Calculated results with some random noise added

## low quartz (silicon dioxide), hafnium at the silicon position paired with the oxygen self-interstitial
approximate HSE06 hybrid DFT results
remark: Hf_Si–O_i(+1) is lower with its parts further apart
E_CBM - E(2+/+): 6.88 eV

## hafnium orthosilicate (I4₁/amd, no. 141), nitrogen at the oxygen position paired with nitrogen at the oxygen position
approximate HSE06 hybrid DFT results
association energy for (N_O–N_O)• from N_O× + N_O• (positive if bound): 2.68 eV